At the ML-r²SCAN level, amorphous 81.5TiO2-8.7Nb2O5-9.8ZrO2 (mol%) (remark: a learned potential made the glass) shows a static dielectric constant of 30.2. At the ML-HSE06 + SOC level, tetragonal Ga2 Ge1 S1 [I-42d, No. 122] shows an effective mass of holes of 0.62 mₑ.